# Properties predicted by machine learning for real and hypothetical materials (not calculations)

## tetragonal Be2Ti2N (P4/mbm, tetragonal), (310) surface
ML-r2SCAN results
electron work function: 3.91 eV